Estimates for ideal, clean interfaces

MgTiO3(01-12)/HfS3(001); estimated r2SCAN+rVV10; work of interfacial separation: 0.4 J/m²
P63/mmc Ru(10-11) on Cmcm HfSi2(010); estimated r2SCAN+rVV10; work of interfacial separation: 5.4 J/m²
Sc2C(01-11)/YGa2(0001); estimated r2SCAN+rVV10; work of interfacial separation: 2.3 J/m²
Pm-3m LaPb3(111) on Fd-3m Si(111); estimated r2SCAN+rVV10 (remark: this method failed a lab check: work of separation); work of interfacial separation: 2 J/m²
Ga(001)/V2AlC(0001); estimated r2SCAN+rVV10; work of interfacial separation: 3.8 J/m²
Cu2ZnSiTe4(110)/ZnGa2O4(110); estimated r2SCAN+rVV10; work of interfacial separation: 0.9 J/m²
R-3m Sb(0001) on P6/mmm HfB2(10-11); estimated r2SCAN+rVV10; work of interfacial separation: 1.2 J/m²
Ru(0001) on ZrSi(111) (FeB structure); estimated r2SCAN+rVV10 (remark: this method has passed no lab check, and failed one on pairs that react); work of separation (WoS): 4.1 J/m²
AlAs(100)/Sr3Sn2O7(100); estimated r2SCAN+rVV10; work of interfacial separation: 1.5 J/m²
TiAl(001)/NdCd(111); estimated r2SCAN+rVV10; work of interfacial separation: 2.8 J/m²
P63/mmc Ti2InN(0001) on Fm-3m Co2FeSi(111); estimated r2SCAN+rVV10; work of interfacial separation: 5.3 J/m²
LaPd3(111)/W2C(101); estimated r2SCAN+rVV10; work of interfacial separation: 3.1 J/m²
Fe3O4(110)/Hf2S(0001); estimated r2SCAN+rVV10; work of interfacial separation: 3.7 J/m²
Au(111)/CuCrO2(11-20); estimated r2SCAN+rVV10 (remark: this method failed a lab check: work of separation); work of interfacial separation: 1.4 J/m²
Pm-3m TiRu(110) on Pnma TcP3(100); estimated r2SCAN+rVV10 (remark: this method failed a lab check: work of separation); work of interfacial separation: 3.5 J/m²
Na2HgO2(001)/PrOCl(001); estimated r2SCAN+rVV10; work of interfacial separation: 0.2 J/m²